Wherever a method is named below, the value is a machine-learned estimate of what it would give, not a calculation or measurement. Some random noise has been added.

Q: What is the ML-r2SCAN+rVV10 relaxed adhesion energy (work per area to split the interface, minimized over which surface keeps the impurity) for Ti(0001)/WC-terminated ζ-Fe2N-type W$_2$C(110) with 5.0 B atoms per square nanometre between film and substrate (remark: this method has passed no lab check, and failed one on pairs that react)? A: 5.1 J/m².
Density functional theory with ML-DFT-r2SCAN puts the impurity-modified work of separation for Mo(110) in contact with Ga$_2$O$_3$(100) (β-gallia type) across an interface containing Cl at a coverage of 1/2 ML (remark: not checked against measurements) at 0.1 J/m².
The ML-r2SCAN+rVV10 functional places the work of separation after relaxation for Pb(111) deposited over 0.62 ML of Mn on scheelite-type HfGeO$_4$(112) (remark: this method failed a lab check: a work of adhesion's change between two substrates) at 1.3 J/m².
System: In (body-centred tetragonal) on Si(110) with substitutional Zn at the interface (remark: an idealized interface); functional: ML-DFT-r2SCAN; segregation energy (best interface site versus semiconductor bulk, negative values favour pile-up): -1.6 eV.
What does ML-DFT-HSE06 give for the binding energy (neutral pair from neutral constituents, positive = bound) of a Pt–Ca defect pair (Pt_{Ge}–Ca_{Ge}) in α-Ge? 1.8 eV.
ML-r2SCAN+rVV10 | the interface between W(110) and C-terminated ζ-Fe2N-type W$_2$C(110) containing 6.9 N atoms per square nanometre (remark: this method has passed no lab check, and failed one on pairs that react) | relaxed film-substrate work of separation | 2.7 J/m²
In ML-DFT-r2SCAN, the bulk-to-interface transfer energy (dopant energy at the best interface site minus that in the semiconductor) associated with the RuB$_2$/Ge(100) heterointerface hosting a single Nb interstitial (remark: an idealized interface) is -1.6 eV.
Using ML-r2SCAN+rVV10, we find that the relaxed separation work (lower of the values for leaving the impurity on the film or on the substrate) for Pd(111) on rutile-type RuO$_2$(110) with C at a coverage of 0.50 ML trapped beneath the film (remark: this method has passed no lab check, and failed one on pairs that react) is 2.65 J/m².
Result for the Li interstitial at the interface of CaGe on SiGe(100) (remark: an idealized interface), ML-DFT-r2SCAN level, bulk-to-interface transfer energy (dopant energy at the best interface site minus that in the semiconductor): -0.80 eV.
Checked the ML-DFT-r2SCAN minimum segregation energy (interface minus semiconductor interior, at the most favourable site) for interstitial Cu in the interfacial region of VGe$_2$/Si(111) (remark: an idealized interface) and got about -1.43 eV.
Method: ML-DFT-HSE06; property: complex binding energy for neutral pair from neutral constituents (positive = bound); structure: the boron–hafnium complex (B_In–Hf_i) in CuAu-I ordered InGaAs2 (ordered alloy); value: 0.10 eV.
The ML-DFT-HSE06 result for the E_b (neutral pair from neutral constituents, > 0 is attractive) of a P–Nb defect pair (P_O–Nb_i) in wurtzite beryllium monoxide is 8.3 eV.
With ML-DFT-HSE06, the overall cluster binding energy (all species neutral, positive when more stable than the fully separated parts) for the vacancy-centred Se2AsV cluster in Si is 7.3 eV.
For Cl on Ge's site next to Hf on Ge's site in diamond-cubic Ge (Fd-3m), the pair binding energy (> 0 is attractive) for neutral pair from neutral constituents expected from ML-DFT-HSE06 is about 2.6 eV.
